Estimated by a model fitted to DFT

CuZn(110) on TiSi(110) (FeB structure); estimated r2SCAN+rVV10 (remark: this method has passed no lab check, and failed one on pairs that react); work of separation 2.47 J/m²
dinickel germanide (101) on top of CaGa₄O₇(100); estimated r2SCAN+rVV10 (remark: this method failed a lab check: work of separation); work of separation 1.7 J/m²
Co₂AlSi₂(011̄1) on top of silver subfluoride (011̄1); estimated r2SCAN+rVV10; work of separation 1.96 J/m²
dimolybdenum nitride (101) on top of rubidium azide (001); estimated r2SCAN+rVV10 (remark: this method failed a lab check: work of separation); work of separation 1.02 J/m²